Estimates for ideal, clean interfaces

Within surrogate r²SCAN+rVV10, the cubic TaIr3(110)/L12 ScRh3(110) interface is found to have a work of separation of 6.94 J/m².
Within surrogate r²SCAN+rVV10, the L12 HfIr3(111)/tetragonal LaCuOS(001) interface (remark: this method failed a lab check: work of separation) is found to have a work of separation of 2.29 J/m².
the cubic TiW(110) [bcc (110)]/body-centered tetragonal In(001) interface was studied in surrogate r²SCAN+rVV10, where its work of separation equals 2.69 J/m².
Within surrogate r²SCAN+rVV10, the tetragonal TaP(103)/tetragonal ZnCN2(110) interface (remark: this method failed a lab check: work of separation) is found to have a work of separation of 0.63 J/m².
Within surrogate r²SCAN+rVV10, the pyrite-type PdSb2(111)/L12 VIr3(111) interface is found to have a work of separation of 2.89 J/m².
Within surrogate r²SCAN+rVV10, Fd-3m LaNi2(100) on C2/c Ta6S(10-1) is found to have a work of separation of 3.24 J/m².
Within surrogate r²SCAN+rVV10, P4/mbm Nb3B2(110) on Fm-3m YSb(100) is found to have a work of separation of 2.43 J/m².
the C49 ZrSi2(001)/SiO2(100) [I-42d] interface was studied in surrogate r²SCAN+rVV10 (remark: this method failed a lab check: work of separation), where its work of separation equals 1.84 J/m².